Machine-learning estimates, not calculations

hexagonal zirconium (10-10) deposited on cubic holmium arsenide (100)
functional: ML-estimated r2SCAN+rVV10
ideal work of separation (W_sep): 2.23 J m⁻²

cubic cuprous oxide (110) deposited on tetragonal copper zinc germanium sulfide (110)
functional: ML-estimated r2SCAN+rVV10
ideal work of separation (W_sep): 1.16 J m⁻²

tetragonal Nb4O5 (100) deposited on hexagonal tantalum disilicide (10-10)
functional: ML-estimated r2SCAN+rVV10
ideal work of separation (W_sep): 4.36 J m⁻²

cubic HoTl (110) deposited on tetragonal Pd4Se (100)
functional: ML-estimated r2SCAN+rVV10
ideal work of separation (W_sep): 3.58 J m⁻²

trigonal silicon ditelluride (01-11) deposited on monoclinic CuAl (10-1)
functional: ML-estimated r2SCAN+rVV10
ideal work of separation (W_sep): 1.31 J m⁻²

hexagonal palladium silicide (11-21) deposited on cubic MgAu (110)
functional: ML-estimated r2SCAN+rVV10
ideal work of separation (W_sep): 2.35 J m⁻²

platinum (001)/dimolybdenum nitride (100) (anti-anatase structure)
functional: ML-estimated r2SCAN+rVV10
remark: this method has passed no lab check, and failed one on pairs that react
separation work: 4.28 J m⁻²

cubic silver phosphate (100) deposited on orthorhombic strontium hafnate (010)
functional: ML-estimated r2SCAN+rVV10
ideal work of separation (W_sep): 1.78 J m⁻²

tetragonal NbRu (110) deposited on cubic vanadium nitride (100)
functional: ML-estimated r2SCAN+rVV10
ideal work of separation (W_sep): 3.05 J m⁻²

cubic LaMg2 (111) deposited on hexagonal yttrium disilicide (10-11)
functional: ML-estimated r2SCAN+rVV10
ideal work of separation (W_sep): 1.96 J m⁻²

hexagonal Y5Si3 (10-10) deposited on tetragonal indium (110)
functional: ML-estimated r2SCAN+rVV10
ideal work of separation (W_sep): 2.13 J m⁻²

tetragonal protactinium (110) deposited on tetragonal diiron boride (001)
functional: ML-estimated r2SCAN+rVV10
ideal work of separation (W_sep): 5.13 J m⁻²

Pnnm RuP2(010) on Pn-3m Cu2O(111)
functional: ML-estimated r2SCAN+rVV10
ideal work of separation (W_sep): 1.98 J m⁻²

Ce(111) on YB2(10−11) (aluminium diboride structure)
functional: ML-estimated r2SCAN+rVV10
remark: this method has passed no lab check, and failed one on pairs that react
separation work: 2.44 J m⁻²

hexagonal strontium (10-10) deposited on hexagonal lithium phosphide (10-10)
functional: ML-estimated r2SCAN+rVV10
remark: this method failed a lab check: work of separation
ideal work of separation (W_sep): 0.61 J m⁻²

Fd-3m Bi2Ir2O7(111) on P63/mmc InSe(0001)
functional: ML-estimated r2SCAN+rVV10
remark: this method failed a lab check: work of separation
ideal work of separation (W_sep): 0.35 J m⁻²